an ML model of the study of a defect (r²SCAN+rVV10, against HSE06's band edges, with one trapped carrier's self-interaction removed) predicts that a substitutional copper impurity at the scandium site in Ba-Sc-Bi compound Ba3ScBi3 in Cmce (remark: further charges may be stable) has a mid-gap defect formation energy in the most favourable chemical-potential limit of 1.2 eV. an ML model of the study of a defect (r²SCAN, against HSE06's band edges) predicts that a hydrogen interstitial in AlNbO3 (aluminum niobium oxide) in P21 (remark: further charges may be stable) has a mid-gap defect formation energy in the most favourable chemical-potential limit of 1.7 eV. ML-r²SCAN with HSE06 band edges gives a native oxygen interstitial in Sr4Sn3O10 (strontium tin oxide) in I4/mmm (growth conditions giving the lowest defect formation energy) (remark: further charges may be stable) a defect formation energy E^f for a mid-gap Fermi level of 1.8 eV. ML-r²SCAN with HSE06 band edges predicts that antisite sodium on the cadmium sublattice in Na6CdCl8 (sodium cadmium chloride) in Fm-3m (growth conditions giving the lowest defect formation energy) (remark: further charges may be stable) has a defect formation energy E^f for a mid-gap Fermi level of 0.4 eV. ML-r²SCAN with HSE06 band edges predicts that a substitutional calcium impurity at the ruthenium site in Ge2O4Ru in P42/mbc (growth conditions giving the lowest defect formation energy) (remark: further charges may be stable) has a defect formation energy E^f for a mid-gap Fermi level of 1.8 eV. ML-r²SCAN with HSE06 band edges gives a native sulfur interstitial in AIS in I-42d (growth conditions giving the lowest defect formation energy) (remark: further charges may be stable) a defect formation energy E^f for a mid-gap Fermi level of 1.4 eV. an ML model of the study of a defect (r²SCAN+rVV10, against HSE06's band edges) predicts that a hydrogen interstitial in Br5Nd3S2 in Pnma (remark: further charges may be stable) has a mid-gap defect formation energy in the most favourable chemical-potential limit of 1.6 eV. ML-r²SCAN with HSE06 band edges gives a substitutional lithium impurity at the beryllium site in BeCdP4Si2 in I-4 (growth conditions giving the lowest defect formation energy) (remark: further charges may be stable) a defect formation energy E^f for a mid-gap Fermi level of 0.3 eV.